Estimates, from a fitted model

# ML-estimated fundamental gap [eV]; ML-estimated volume per atom [Å³]; ML-estimated enthalpy of formation from the elements [eV per atom]
La0.98In0.02HSO [P4/nmm] 3.79 16.62 -2.31
Cs2Pb0.99Co0.01Cr2O8 2.09 18.27 -1.89
ScTl2InTe4 0.73 31.7 -0.68
CsScSeS 2.71 27.6 -1.93
SnAlBiO4 2.64 14.24 -2.13
Cu0.6248Ag0.1103Ga0.71Ge0.285S2 2.23 19.66 -0.66
ZnCdC4(SP)4 [I-4] 2.79 21.3 0.10
SbS0.96O0.04Br 2.15 26.5 -0.50
Ba2BN2Cl 3.50 23.0 -1.66
GaAs0.92Bi0.08 0.93 23.3 -0.37
Pd0.07Zn0.93O 2.90 11.89 -1.71
Zn2ScAsO6 4.27 11.42 -2.28
KRbTe 2.73 45.7 -1.21
KNb2S10F 1.76 22.8 -0.93
Sr3S3BrO8 5.18 16.09 -2.37
Sr3Ta5NO14 3.02 13.18 -3.12
Nd(GaSe2)3 2.07 25.0 -1.14
Ge0.97Si0.03S 1.65 20.9 -0.36
Pb2CdSe3 [Pnma] 0.97 27.0 -0.54
K1.5Rb0.5AgBiBr6 2.25 34.2 -1.19
NbNdO6Sr2 3.88 14.60 -3.34
HoTi2SbO8 3.43 11.57 -2.99
In1.9Sc0.1O3 3.60 12.82 -2.00
Ag4WO5 2.11 14.20 -1.01